ML estimates for known or invented materials:

Task: estimate the ML-r2SCAN+rVV10 result for amorphous Si0.39B0.33K0.28O1.42 (remark: a learned potential made the glass).
Answer: tensile modulus 31.3 GPa

Task: estimate the ML-HSE06 with spin–orbit coupling result for the InxAl1−xAs (x = 0.75)/In0.1875Al0.8125As0.75Sb0.25 interface, strained to GaP (001) (remark: this method failed a lab check).
Answer: E_c(In0.1875Al0.8125As0.75Sb0.25) - E_c(In0.75Al0.25As) 0.11 eV

Q: What does an ML model of the study of adsorption in HSE06+D4 (starting from r2SCAN's structures) give for a (01-12)-oriented surface of Ca2MnNi3 in R-3m?
A: The energy change on hydrogen adsorption using the HSE06 hybrid functional with Grimme's D4 dispersion is -0.99 eV.

Q: What does ML-r2SCAN+rVV10 give for amorphous Se0.6Sr0.25Te0.15 (remark: a learned potential made the glass)?
A: The ρ is 4.82 g/cm³.

Task: estimate the ML-HSE06 hybrid DFT result for lithium substituting for calcium in CaS4Y2 in Pnma (remark: further charges may be stable).
Answer: (1+/0) thermodynamic transition level above the valence band edge 0.21 eV

Q: What does ML-r2SCAN meta-GGA give for the crystalline Be–a-ZrO2 interface (remark: a learned potential made the glass)?
A: The unrelaxed work of separation is 2.25 J m-2.

Task: estimate the ML-r2SCAN meta-GGA result for Nb18Si3Mo16 in P-3.
Answer: mean linear CTE at 300 K 6.0 ×10⁻⁶ K⁻¹

Task: estimate the ML-r2SCAN meta-GGA result for Be2Fe2Cu2O7 in Cmcm.
Answer: mean linear CTE at 300 K 6.8 ×10⁻⁶ K⁻¹